Sr$_{2}$Nb$_{2}$O$_{7}$ (010)/Hf$_{2}$N$_{2}$S (0001) heterointerface
functional: ML-r2SCAN+rVV10 with HSE06 band edges
valence band offset ΔE$_{v}$ (positive if lower in the substrate): -3.0 eV

cubic GaN (110)/Rb$_{2}$Se (110) heterointerface
functional: ML-r2SCAN+rVV10 with HSE06 band edges
valence band offset ΔE$_{v}$ (positive if lower in the substrate): -0.3 eV

P42/mnm MgF2(100) on P4/nmm SrHCl(001)
functional: ML-r2SCAN+rVV10 with HSE06 band edges
valence band offset ΔE$_{v}$ (positive if lower in the substrate): -4.6 eV

rhombohedral Al$_{2}$O$_{3}$ (01$\bar{1}$2)/AlP (110) heterointerface
functional: ML-r2SCAN+rVV10 with HSE06 band edges
valence band offset ΔE$_{v}$ (positive if lower in the substrate): -3.5 eV

R-3 ZnPdF6(01-12) on P-421m BaTe3(001)
functional: ML-r2SCAN+rVV10 with HSE06 band edges
valence band offset ΔE$_{v}$ (positive if lower in the substrate): -3.0 eV

ZnTe (110)/Cu$_{2}$HgSiTe$_{4}$ (110) heterointerface
functional: ML-r2SCAN+rVV10 with HSE06 band edges
valence band offset ΔE$_{v}$ (positive if lower in the substrate): -0.2 eV

Pn-3m Ag2O(110) on I4/mmm Ba4Sb2O(101)
functional: ML-r2SCAN+rVV10 with HSE06 band edges
valence band offset ΔE$_{v}$ (positive if lower in the substrate): -1.1 eV

CsCl (110)/Bi$_{2}$S$_{3}$ (100) heterointerface
functional: ML-r2SCAN+rVV10 with HSE06 band edges
valence band offset ΔE$_{v}$ (positive if lower in the substrate): -1.2 eV

InNbO$_{4}$ (110)/Ba$_{3}$V$_{2}$O$_{8}$ (0001) heterointerface
functional: ML-r2SCAN+rVV10 with HSE06 band edges
valence band offset ΔE$_{v}$ (positive if lower in the substrate): -0.2 eV

SrS$_{2}$ (100)/tetragonal BaTiO$_{3}$ (100) heterointerface
functional: ML-r2SCAN+rVV10 with HSE06 band edges
valence band offset ΔE$_{v}$ (positive if lower in the substrate): 3.1 eV

ferroelectric orthorhombic ZrO$_{2}$ (110)/BaSnO$_{3}$ (100) heterointerface
functional: ML-r2SCAN+rVV10 with HSE06 band edges
valence band offset ΔE$_{v}$ (positive if lower in the substrate): -0.1 eV

BaF$_{2}$ (111)/Bi$_{2}$GeO$_{5}$ (100) heterointerface
functional: ML-r2SCAN+rVV10 with HSE06 band edges
valence band offset ΔE$_{v}$ (positive if lower in the substrate): -2.2 eV

Fd-3m ZnGa2O4(111) on P21 Te2O5(001)
functional: ML-r2SCAN+rVV10 with HSE06 band edges
valence band offset ΔE$_{v}$ (positive if lower in the substrate): 0.8 eV

F-43m LiAlSi(100) on P3121 GaPO4(10-10)
functional: ML-r2SCAN+rVV10 with HSE06 band edges
valence band offset ΔE$_{v}$ (positive if lower in the substrate): 5.8 eV

CuInSe$_{2}$ (110)/AlSb (110) heterointerface
functional: ML-r2SCAN+rVV10 with HSE06 band edges
valence band offset ΔE$_{v}$ (positive if lower in the substrate): -0.4 eV

hexagonal GaN (11$\bar{2}$0)/Sr$_{3}$SiO$_{5}$ (101) heterointerface
functional: ML-r2SCAN+rVV10 with HSE06 band edges
valence band offset ΔE$_{v}$ (positive if lower in the substrate): 0.8 eV